compound; symmetry; system; method; remark; result
amorphous Si74B19Cu7 oxide; -; -; ML-r2SCAN+rVV10; a learned potential made the glass; formation energy per atom (E_form) -2.83 eV/atom
W3Zr on amorphous SiO2; -; -; ML-r2SCAN; "a learned potential made the glass; this method failed a lab check"; WF_eff 3.86 eV
In0.6875Ga0.3125P0.9375Sb0.0625/Zn0.9375Mg0.0625S0.1875Se0.8125, (110) orientation, at the in-plane lattice constant of In0.375Ga0.625As; -; -; ML-HSE06+SOC; this method failed a lab check; VBM of In0.6875Ga0.3125P0.9375Sb0.0625 relative to Zn0.9375Mg0.0625S0.1875Se0.8125 0.70 eV
Mg5Se3S2; C2/m, #12; -; ML-HSE06; -; predicted bandgap energy 3.06 eV
glassy Sb22Te20Se58 (at.%); -; -; ML-r2SCAN with HSE06's shift; "a learned potential made the glass; this method failed a lab check"; predicted Tauc optical gap 0.92 eV
Gd2Sn2PdPt; R3m; -; ML-r2SCAN; -; compression modulus 95 GPa
glassy Ge42As13Te45 (at.%); -; -; ML-r2SCAN+rVV10; a learned potential made the glass; formation energy per atom (E_form) 0.07 eV/atom
Fe4BaO7; Pnma, #62; -; ML-r2SCAN; -; clamped-ion dielectric permittivity ε(∞) 4.72
bilayer MgMoSO6; -; -; ML-r2SCAN+rVV10; this method failed a lab check; work of separation 0.429 J/m²
CsNbH2P2O8; P-1, #2; -; ML-r2SCAN; -; hole eff. mass 6.8 m0
Sc8YFr7Se15O44; P1, #1; (01-1) slab; ML-r2SCAN+rVV10; -; valence band maximum below the vacuum level 5.18 eV
TiN(001)–C40-structured TaSi2(11−21) interface; -; -; ML-r2SCAN+rVV10; this method failed a lab check; work of separation 2.03 J/m²